ML estimates for materials that may not exist (not first-principles results):

amorphous Hf43Si41La16 oxide was studied in ML-r²SCAN with HSE06's shift (remark: a learned potential made the glass; this method failed a lab check), where its estimated Tauc gap equals 6.0 eV.
NdNi5Ir2S3O10 [#164] was studied in ML-DFT-HSE06 (remark: 4f levels left out), where its estimated band gap equals 0.2 eV.
Within ML-r²SCAN+rVV10, Ti as a dilute alloying solute in Sb [#166] is found to have a heat of solution from its element of 0.7 eV.
amorphous Si52La48 oxynitride with 37% N was studied in an ML model of a learned potential, where its density equals 4.8 g/cm³.
GdSc3O6(101) [#19] (from the bulk band edges) was studied in ML-DFT-HSE06, where its ionization energy equals 6.9 eV.
Within ML-DFT-r2SCAN, Na in Ir at 500 K is found to have a free energy of segregation to grain boundaries of -1.0 eV.
Within ML-r²SCAN with HSE06's shift, glassy Se0.45Ga0.42Ge0.13 (remark: a learned potential made the glass; this method failed a lab check) is found to have an estimated Tauc gap of 1.2 eV.
RbGaTe2 [#43] was studied in ML-r²SCAN+rVV10, where its formation energy equals -0.8 eV/atom.